Surrogate-model predictions

## CsCl(110)/Bi₂MgO₆(110)
ML-estimated r²SCAN+rVV10 results
work of separation: 0.6 J/m²

## Zr₃O(0001)/MgB₉N(0001)
ML-estimated r²SCAN+rVV10 results
remark: this method failed a lab check: work of separation
work of separation: 3.68 J/m²

## PaN(100)/FeNi₃(111)
ML-estimated r²SCAN+rVV10 results
work of separation: 3.74 J/m²

## TaNi₂(001)/CdAs₂(100)
ML-estimated r²SCAN+rVV10 results
remark: this method failed a lab check: work of separation
work of separation: 2.58 J/m²

## Al(111)/LaZn₅(0001)
ML-estimated r²SCAN+rVV10 results
work of separation: 2.3 J/m²

## ZnAl₂S₄(110)/CuInSe₂(110)
ML-estimated r²SCAN+rVV10 results
work of separation: 0.48 J/m²

## Ni(001) deposited on NiGe(011)
ML-estimated r²SCAN+rVV10 results
remark: this method has passed no lab check, and failed one on pairs that react
work of separation: 3.31 J/m²

## ThRh₃(100)/ZrRh₃(110)
ML-estimated r²SCAN+rVV10 results
work of separation: 4.78 J/m²